Machine-learning estimates, not calculations

corundum (Al2O3), Ga on Al's site next to Nb on Al's site
functional: ML-predicted HSE06
neutral binding energy: 0.11 eV

3C-SiC, first-neighbour pair formed by an extra Cu atom between lattice sites and interstitial H
functional: ML-HSE06
pair binding energy (Cu_i(+1) + H_i(-1) → Cu_i–H_i(0)): 1.14 eV

monoclinic HfO2 (P21/c), extra, interstitial Co atom paired with an O_i interstitial
functional: ML-predicted HSE06
energy lowering upon pairing, Co_i(-1) + O_i(-2) → Co_i–O_i(-3): 0.12 eV

alpha-quartz SiO2 (P3221), P occupying one O site directly beside a vacant Si site
functional: ML-estimated HSE06
binding energy (positive if they attract) (P_O(+3) + v_Si(0) → P_O–v_Si(+3)): 11.7 eV